ML-r²SCAN+rVV10 predicts that CeNi4Ga (P-6m2) has a net spin moment of 0.001 μB per atom.
ML-r²SCAN+rVV10 with HSE06 band edges predicts that orthorhombic BaTiO<sub>3</sub> (100) with a cubic MgTe<sub>2</sub> (110) overlayer, lattice match 2 has a CBO (film relative to the substrate) of 1.04 eV.
ML-r²SCAN gives Y8Ga2Ni3AgIr9Ru (Pmm2) a cell volume per atom of 17.9 Å³ per atom.
ML-r²SCAN shifted to the HSE06 gap with spin–orbit coupling predicts that KBeAu3(PN)6 (P1) has a refractive index along the c axis at 589 nm of 2.60.
ML-r²SCAN gives monoclinic W<sub>4</sub>NbFe (No. 12) a Debye characteristic temperature of 355 K.
ML-HSE06 with spin–orbit coupling gives the interface of In<sub>x</sub>Ga<sub>1−x</sub>As (x = 0.25) with In<sub>0.3125</sub>Ga<sub>0.6875</sub>As<sub>0.5</sub>P<sub>0.5</sub>, strained to GaAs (001) an estimated bandgap of the first layer of 0.95 eV.
ML-r²SCAN predicts that hexagonal PuIr<sub>3</sub>Ni<sub>2</sub> (No. 191) has a vibrational Helmholtz energy A<sub>vib</sub> at 50 K of 25.7 meV/atom.
ML-r²SCAN gives rhombohedral LuRhO<sub>3</sub> (No. 148) an elastic tensor component C<sub>13</sub> of 154 GPa.
ML-r²SCAN+rVV10 predicts that monoclinic Sr<sub>2</sub>ZnSnN (No. 11) has an elastic tensor component C<sub>44</sub> of 28.3 GPa.
ML-r²SCAN predicts that rhombohedral Ca<sub>2</sub>Zr<sub>3</sub>O<sub>8</sub> (No. 166) has a cohesive energy per atom of 6.95 eV atom⁻¹.
ML-r²SCAN predicts that ScBi4Zn (F-43m) has an energy of the lowest plasmon mode of 13.5 eV.
ML-r²SCAN gives Ca7YMn20Zn14Ga2 (Fmmm, orthorhombic) a reflectivity at 650 nm of 57.9 %.
ML-r²SCAN+rVV10 predicts that β-W (110) on rhombohedral B<sub>6</sub>As (10-11), lattice match 2 has a smallest cross-interface atomic separation of 2.23 Å.
ML-r²SCAN+rVV10 with HSE06 band edges gives P-6m2 NbN(10-10) on I-42m Cu2HgSiTe4(110) (remark: this method failed a lab check) a p-SBH of 0.21 eV.
ML-r²SCAN predicts that triclinic BaMgIn<sub>2</sub>C<sub>2</sub>S<sub>9</sub> (No. 1) has a refraction index of 2.18.
ML-r²SCAN+rVV10 shifted to the HSE06 gap gives orthorhombic K<sub>3</sub>TlNbO<sub>3</sub>F<sub>3</sub> (No. 39) a maximum theoretical PV efficiency for a 0.5-micrometer-thick absorber (direct absorption only) of 0.0 %.
ML-HSE gives hexagonal KNiBr<sub>3</sub> (No. 194) an estimated smallest direct gap of 3.67 eV.
ML-r²SCAN predicts that orthorhombic BaCoN<sub>3</sub> (No. 63) has a minimum lattice thermal conductivity of 0.801 W/mK.
ML-r²SCAN predicts that hexagonal PtInO<sub>2</sub> (No. 194) has an unscreened free-carrier plasma energy ħω_p of 4.56 eV.
ML-r²SCAN+rVV10 and r²SCAN predicts that rhombohedral SnAs<sub>2</sub>Se<sub>3</sub>S<sub>3</sub> (No. 146) has a maximum longitudinal piezoelectric stress coefficient of 0.13 C/m2.
ML-r²SCAN+rVV10 gives monoclinic La<sub>2</sub>Y<sub>4</sub>AsP<sub>2</sub>Se<sub>3</sub> (No. 12) a ρ<sub>calc</sub> of 5.56 g/cm3.
ML-r²SCAN gives monoclinic MnAl<sub>14</sub>Ge (No. 12) a reflectivity at the dip wavelength of 77.0 %.
ML-r²SCAN gives monoclinic CuPdAu(100) (No. 14) an isotropic part of the surface stress tensor (positive for tension) of 1.63 N/m.
ML-r²SCAN+rVV10 predicts that cubic Nb<sub>3</sub>Sn (110) on orthorhombic Ca<sub>2</sub>Sn (100) has an interface dipole Δ of 1.69 eV.